Estimated by a model fitted to DFT

Within ML-r²SCAN+rVV10, Pmmn RuB2(100) on Fddd TiSi2(001) is found to have an interfacial work of separation of 3.76 J m⁻².

TiO$_2$(101) [I4$_1$/amd] covered by LuMg(110) [Pm$\bar{3}$m] was studied in ML-r²SCAN+rVV10 (remark: this method failed a lab check: work of separation), where its interfacial work of separation equals 2.54 J m⁻².